These calculated values have been blurred a little, so none is exact.

The Q_d for the Sn–vacancy pair moving on the Ir sublattice in Ir, according to approximate r2SCAN, is 3.9 eV.
Approximate r2SCAN puts the 3D migration barrier for migration of the Fe interstitial in BN (No. 216, zinc-blende, net charge 0, unpaired electrons: 2) at 0.5 eV.
Q: What is the approximate HSE06 E_bind (neutral defects, energy released on pairing) for Hf on Al's site next to interstitial N in wurtzite AlN (P63mc)? A: about 4.22 eV.
At the approximate r2SCAN (VASP, relaxed) level, the ΔE_seg (bulk reference) for P for Ge in the film (site 6, with 5 Ti, 1 Ge and 1 Si as neighbours) at a contact of amorphous Ti0.50(Si,Ge)0.50 on Si0.5Ge0.5, wide sample 4 is -1.44 eV.
If approximate r2SCAN+rVV10 is used for I4/mmm MoSi2(001) on I41md TaP(001), the resulting ideal work of separation is about 5.35 J/m^2.
Our approximate HSE06 estimate of the E_c − ε(0/2+) for Al on Zn's site next to In on Zn's site in zinc-blende ZnSe (F-43m) is about 0.18 eV.
The approximate r2SCAN functional places the E_seg (from bulk Si) for Sb in place of Ge or Si at the interface of Si on Si0.75Ge0.25(001) (0.83×10¹⁴ per cm²) (remark: the alloy is an ordered stand-in) at about 0.0 eV.
Approximate HSE06 puts the partition energy ΔE_part (Si0.75Ge0.25 − Si) for the Si0.75Ge0.25/Si(110) interface containing F interstitials (1.19 × 10¹⁴ atoms per square centimeter) (remark: the alloy is an ordered stand-in) at about -0.03 eV.
At the approximate HSE06 level, the E_bind (neutral defects, energy released on pairing) for the (Ti_{Si} + Al_{Si}) complex in 4H-SiC (remark: a level of Al_Si(0) may be missing) is -0.05 eV.
System: the O–vacancy pair moving on the Si sublattice in SiC (No. 216, 3C, doubly negative, unpaired electrons: 2) (remark: If the spin changes on the way, to 0 unpaired electrons, the barrier in r2SCAN could be as low as 6.79 eV; If the spin changes on the way, to 0 unpaired electrons, the barrier in HSE06 could be as low as 6.85 eV; In r2SCAN, in the smaller cell, this record's own spin lies at only 7.41 eV at the highest saddle of the path with 0 unpaired electrons); functional: approximate r2SCAN; 3D migration barrier: about 8.1 eV.
For the metastable E_c − ε(-/0) of C on O's site next to interstitial H in β-Ga2O3 (C2/m), approximate HSE06 yields about 2.15 eV.
The E_bind (neutral defects, energy released on pairing) for the (H_{i} + Ta_{Sn}) complex in rutile SnO2 (No. 136), according to approximate HSE06, is -0.19 eV.
Q: What is the approximate HSE06 E_bind (neutral defects, energy released on pairing) for the (Vac_{As} + Si_{Ga}) complex in GaAs (remark: Si_Ga–v_As can rearrange into a lower defect; v_As can rearrange into a lower defect)? A: about 1.02 eV.
We consider single-layer WSSe (S side down) supported on Al(111), for which the approximate r2SCAN+rVV10 work per unit area to rigidly separate the interface is about 0.25 J/m^2.
Entry for the (Vac_{B} + As_{B}) complex in zinc-blende BAs: approximate r2SCAN energy of the lowest-lying structure found with net charge -1 and pair distance 4.78 Å, referenced to the closest pair = about 1.2 eV.
